Neural-network predictions (not first-principles results).

When TlTa$_2$Zr (Cmcm) is calculated with ML-DFT (r2SCAN), the lowest Drude plasma frequency is 2.6 eV.
When Hf6MnP2 (P-62m) is calculated with ML-DFT (r2SCAN), the lowest Drude plasma frequency is 1.7 eV.